Output of a DFT surrogate for possibly hypothetical materials.

## BaEu3TmCuB6S15 in R-3
ML-r2SCAN, quasi-harmonic to first order results
direction-averaged linear expansion coefficient α_L(300 K) computed with the r2SCAN functional: 13.7 ×10⁻⁶ K⁻¹

## strontium uranium nitride Sr4UN4 in C2/m
ML-r2SCAN, quasi-harmonic to first order results
direction-averaged linear expansion coefficient α_L(300 K) computed with the r2SCAN functional: 11.5 ×10⁻⁶ K⁻¹

## lanthanum gold boride LaAu2B in P6_222
ML-r²SCAN results
α_V/3 at 300 K: 12.2 ×10⁻⁶ K⁻¹

## Co3 Fe2 Pd8 Sn2 Ti5 in C2/m
ML-r2SCAN+rVV10, quasi-harmonic to first order results
direction-averaged linear expansion coefficient α_L(300 K) computed with the r2SCAN functional: 10.8 ×10⁻⁶ K⁻¹

## Hf-Be compound HfBe in Cmcm
ML-r²SCAN results
α_V/3 at 300 K: 7.7 ×10⁻⁶ K⁻¹

## barium hafnium zirconium nitride Ba4Hf3Zr10N20 in Cm
ML-r²SCAN results
α_V/3 at 300 K: 7.5 ×10⁻⁶ K⁻¹

## Zn3PbO9 in Pmma
ML-r2SCAN+rVV10, quasi-harmonic to first order results
direction-averaged linear expansion coefficient α_L(300 K) computed with the r2SCAN functional: 9.8 ×10⁻⁶ K⁻¹

## åkermanite-type Ba2MnGe2O7
ML-r2SCAN, quasi-harmonic to first order results
direction-averaged linear expansion coefficient α_L(300 K) computed with the r2SCAN functional: 9.8 ×10⁻⁶ K⁻¹

## Mn-Pd compound Mn3Pd5 in Cmmm
ML-r²SCAN results
α_V/3 at 300 K: 13.1 ×10⁻⁶ K⁻¹

## thallium aluminum antimonide TlAl3Sb4 in P-43m
ML-r2SCAN+rVV10 results
α_V/3 at 300 K: 5.1 ×10⁻⁶ K⁻¹

## Ir2O3 (iridium(III) oxide) in Ia-3
ML-r²SCAN results
α_V/3 at 300 K: 4.3 ×10⁻⁶ K⁻¹

## Ge1 Hf8 Sn7 in P-1
ML-r2SCAN, quasi-harmonic to first order results
direction-averaged linear expansion coefficient α_L(300 K) computed with the r2SCAN functional: 9.7 ×10⁻⁶ K⁻¹